ML-r²SCAN gives a dilute Ru dopant in Zr in P63/mmc a heat of solution with respect to the pure elemental solute of 0.43 eV.
ML-r²SCAN gives a dilute Zn dopant in fcc Pd a heat of solution with respect to the pure elemental solute of -1.49 eV.